A fitted model's guesses for possibly hypothetical materials:

Within ML-r²SCAN, Cu6Ge8Sn in R-3 is found to have an absorption of a small sphere in water (700 to 1350 nm) of 2.26 μm²/μm³.

Within ML-r2SCAN+U+rVV10, tetragonal K$_8$TiMn$_2$Cl$_{15}$ in P4$_2$/nmc, #137 is found to have an electron mass (in the ab plane) of 26.7 m_e.

Within ML-r2SCAN+rVV10 with HSE06 band edges, a film of P4/nmm Ta$_2$Se(001) on F-43m indium arsenide (100) (remark: this method failed a lab check) is found to have a hole barrier of 0.56 eV.

monoclinic Ca$_2$IrSi in P2$_1$/m, #11 was studied in ML-r²SCAN, where its interband ε2 (5 eV) equals 4.91.